Estimates, from a fitted model

# ML-estimated band-gap energy [eV]; ML-estimated isotropic shear modulus [GPa]
Br0.75Se0.25: 2.30, 5.7
K2AgBi0.41Sb0.59Br6 (Fm-3m): 2.12, 7.8
Tl7SmSe2S3: 0.97, 13.2
PbLaO2Cl: 3.57, 25.7
Ba3Sr2Al4Te8Se3: 2.20, 16.7
Al5AgS8: 3.33, 23.7
La2CrI2O11: 2.98, 26.4
FeBiTeO6: 2.29, 61
Mn0.94Ge0.06I2: 3.91, 9.4
NaCuZrS2.5Te0.5: 1.19, 24.0
Hg6Zn1.5P4F6: 1.73, 19.5
LiGa0.27In0.73Te2: 1.77, 11.7
Rb4Ge4.95Ti0.05O12: 4.68, 24.3
Sn0.66Ca0.34S: 1.31, 26.7
Na0.06K0.94AsSe2: 1.87, 8.8
Er0.4Ru0.6S1.9: 0.99, 56